Surrogate-model predictions

ML-HSE06 run on wurtzite GaN, Te on N's site next to interstitial H (remark: shallow levels aren't counted) finished: +2/0 charge-state transition energy above the VBM = 2.15 eV
ML-HSE06 run on monoclinic ZrO2, first-neighbour pair formed by the W-on-Zr substitution and Nb on the Zr sublattice finished: pair binding energy at total charge -2 = -0.08 eV
ML-HSE06 run on sapphire (Al2O3), K_i-O_i pair (remark: shallow levels aren't counted) finished: transition level above valence band (+1/-1) = 3.73 eV
ML-HSE06 run on wurtzite ZnO (space group P63mc), 1NN complex of the Ge-on-Zn substitution with Ti at a site normally held by Zn (remark: shallow levels aren't counted) finished: +4/+2 level, VBM-referenced = 1.47 eV
estimated HSE06 run on α-SnO, complex of Ga at a Sn site and Si replacing an O atom finished: binding energy for Ga_Sn(-1) + Si_O(+4) → Ga_Sn–Si_O(+3) = 2.09 eV
ML-estimated HSE06 run on AlN (space group P63mc), Si atom at an interstitial site with charge +2, wurtzite finished: energy barrier for diffusion (excluding formation) = 1.38 eV
ML-predicted HSE06 run on monoclinic HfO2, Mo substituting for Hf as a nearest neighbour of the Nb-on-Hf substitution finished: binding energy (positive if they attract) (Fermi level at mid-gap) = -0.16 eV
ML-predicted HSE06 run on bixbyite In2O3 (space group Ia-3), 1NN complex of the Sr_In substitutional defect with the Sr-on-In substitution finished: binding energy (positive if they attract) (Sr_In(-1) + Sr_In(-1) → Sr_In–Sr_In(-2)) = -0.44 eV
ML-r2SCAN run on rhombohedral LaAlO3, interstitial Ca atom in the +2 charge state finished: kinetic barrier to long-range diffusion = 1.52 eV
estimated HSE06 run on bulk 2H-MoS2, In substituting for Mo next to the O-on-S substitution finished: energy lowering upon pairing, In_Mo(-1) + O_S(0) → In_Mo–O_S(-1) = 0.36 eV
estimated HSE06 run on germanium, Pd on Ge's site next to interstitial H finished: binding energy (positive if they attract) (Fermi level at the conduction band's bottom) = 0.98 eV
estimated HSE06 run on diamond cubic Si (space group Fd-3m), complex of Ti in place of one Si atom and a Ni interstitial finished: charge-neutral pair binding energy = 0.15 eV
ML-HSE06 run on Hf0.5Zr0.5O2 in hafnia's polar orthorhombic form, with Hf and Zr in alternate (001) planes, F_O-P_Zr complex finished: pair binding energy at total charge 0 = 0.6 eV
surrogate HSE06 run on zinc-blende GaP, substitutional B on the Ga site paired with the Mo_Ga substitutional defect at nearest-neighbour distance finished: equilibrium binding energy at the valence band's top = 0.01 eV
ML-estimated r2SCAN run on CoSi2 (space group Fm-3m), vacancy-mediated lanthanum diffusion, fluorite-type, on Co's site, paired with a vacancy of Co finished: migration barrier = 2.78 eV
ML-r2SCAN run on TaC, vacancy-mediated Cr_Ta (V_Ta partner), rock-salt finished: migration energy = 4.64 eV